Approximate values from a learned model for materials that may not exist.

ML-r2SCAN with HSE06 band edges run on Ca3PbO (Pm-3m), substitutional ruthenium impurity at the calcium site (RuCa) (remark: further charges may be stable) finished: Ec − ε(0/-) = 0.2 eV
ML-r2SCAN with HSE06 band edges run on LaNbO4 (lanthanum niobate) (C2/c), substitutional fluorine impurity at the oxygen site (FO) (remark: further charges may be stable) finished: Ec − ε(0/-) = 0.6 eV
ML-r2SCAN+rVV10 with HSE06 band edges run on ZnAlSbTe (R3m), substitutional tin impurity at the antimony site (SnSb) (remark: further charges may be stable) finished: Ec − ε(0/-) = 1.8 eV
ML-HSE06 hybrid DFT run on Ba3Sc4O9 (R-3m), substitutional iron impurity at the scandium site (FeSc) (remark: further charges may be stable) finished: Ec − ε(0/-) = 1.7 eV